| Formula | Method | Remark | Mean cation coordination number |
|---|---|---|---|
| a-Hf₀.₆₁Nb₀.₃₁Si₀.₀₈O₂.₁₅₅ | ML-r2SCAN+rVV10 | a learned potential made the glass | 6.00 |
| a-Ti₀.₆₈Hf₀.₂₃Zr₀.₀₉O₂ | ML-r2SCAN+rVV10 | a learned potential made the glass | 5.97 |
| a-Nb₀.₇₂Ti₀.₂₈O₂.₃₆ | ML-r2SCAN+rVV10 | a learned potential made the glass | 5.56 |
| a-Nb₀.₅₇Ba₀.₄₃O₁.₈₅₅ | ML-r2SCAN+rVV10 | a learned potential made the glass | 6.40 |
| a-Mg₀.₅₃Y₀.₄₇O₁.₂₃₅ | ML-r2SCAN+rVV10 | a learned potential made the glass | 5.31 |
| amorphous In67Zn33 oxide | ML-r2SCAN+rVV10 | a learned potential made the glass | 5.14 |
| amorphous Hf50Ge30Al20 oxide | ML-r2SCAN+rVV10 | a learned potential made the glass | 5.46 |
| a-Hf₀.₈Y₀.₂O₁.₉ | ML-r2SCAN+rVV10 | a learned potential made the glass | 6.46 |
| a-Al₀.₅₃B₀.₁₈La₀.₁₅Si₀.₁₄O₁.₅₇ | ML-r2SCAN+rVV10 | a learned potential made the glass | 4.57 |
| amorphous Bi62Te38 oxide | ML-r2SCAN+rVV10 | a learned potential made the glass | 4.93 |
| amorphous Sn65Cu20Ta15 oxide | ML-r2SCAN+rVV10 | a learned potential made the glass | 5.64 |
| a-Hf₀.₇₉Ta₀.₀₉Ge₀.₀₈Si₀.₀₄O₂.₀₄₅ | ML-r2SCAN+rVV10 | a learned potential made the glass | 6.12 |
| amorphous Si48K25B19Na8 oxide | ML-r2SCAN+rVV10 | a learned potential made the glass | 4.60 |
| amorphous Ga56Sn36Hf8 oxide | ML-r2SCAN+rVV10 | a learned potential made the glass | 5.27 |
| a-Nb₀.₉₂Zr₀.₀₈O₂.₄₆ | ML-r2SCAN+rVV10 | a learned potential made the glass | 5.62 |
| amorphous Hf43Te28Ta17Mo12 oxide | ML-r2SCAN+rVV10 | a learned potential made the glass | 5.40 |